At the ML-hybrid DFT (HSE06) level, CsTm2Ag3S5 (space group Cmcm, No. 63) (remark: 4f levels left out) shows an estimated band gap of 2.55 eV.